YMgCuN2 (space group P3m1, No. 156), evaluated at temperature T = 300 K; ML-r2SCAN; phonon frequency at which cumulative κ_lat reaches 50% of the total: 85.3 cm^-1
BiI3 (space group P-31m, No. 162), evaluated at temperature T = 300 K; ML-r2SCAN+rVV10; phonon frequency at which cumulative κ_lat reaches 50% of the total: 19.9 cm^-1
Ca28Sb23RhAu7 (space group P-1, No. 2), evaluated at temperature T = 300 K; ML-r2SCAN; phonon frequency at which cumulative κ_lat reaches 50% of the total: 27.1 cm^-1
BiAl3O6 (space group Cmmm, No. 65), evaluated at temperature T = 300 K; ML-r2SCAN; phonon frequency at which cumulative κ_lat reaches 50% of the total: 77.1 cm^-1
MnF4 (space group C2/c, No. 15), evaluated at temperature T = 300 K; ML-r2SCAN+U+rVV10; phonon frequency at which cumulative κ_lat reaches 50% of the total: 50.2 cm^-1
CaSeO4 (space group I41/amd, No. 141), evaluated at temperature T = 300 K; ML-r2SCAN; phonon frequency at which cumulative κ_lat reaches 50% of the total: 71.3 cm^-1
BaSrMn2F5 (space group P4/mmm, No. 123), evaluated at temperature T = 300 K; ML-r2SCAN+U; phonon frequency at which cumulative κ_lat reaches 50% of the total: 58.7 cm^-1
BiCaVO5 (space group P21/c, No. 14), evaluated at temperature T = 300 K; ML-r2SCAN; phonon frequency at which cumulative κ_lat reaches 50% of the total: 39.4 cm^-1
RbMnSb (space group P4/nmm, No. 129), evaluated at temperature T = 300 K; ML-r2SCAN+rVV10; phonon frequency at which cumulative κ_lat reaches 50% of the total: 41.5 cm^-1
Lu2HfGeO7 (space group I-4), at 300 K; ML-r2SCAN; phonon frequency at which cumulative κ_lat reaches 50% of the total: 53.7 cm^-1
CaSr6VO8 (space group P4/mmm, No. 123), evaluated at temperature T = 300 K; ML-r2SCAN+U; phonon frequency at which cumulative κ_lat reaches 50% of the total: 55.9 cm^-1
As2Hf3O9 (space group P63/m, No. 176), evaluated at temperature T = 300 K; ML-r2SCAN; phonon frequency at which cumulative κ_lat reaches 50% of the total: 39.0 cm^-1
MgSN2 (space group P63/mmc, No. 194), evaluated at temperature T = 300 K; ML-r2SCAN; phonon frequency at which cumulative κ_lat reaches 50% of the total: 131 cm^-1
RbNd2CuSe4 (space group Cmcm, No. 63), evaluated at temperature T = 300 K; ML-r2SCAN; phonon frequency at which cumulative κ_lat reaches 50% of the total: 35.9 cm^-1
C8H6N2O5W (space group P-1, No. 2), evaluated at temperature T = 300 K; ML-r2SCAN; phonon frequency at which cumulative κ_lat reaches 50% of the total: 40.2 cm^-1
HfZr2SiSn2Se12 (space group P21, No. 4), evaluated at temperature T = 300 K; ML-r2SCAN+rVV10; phonon frequency at which cumulative κ_lat reaches 50% of the total: 26.0 cm^-1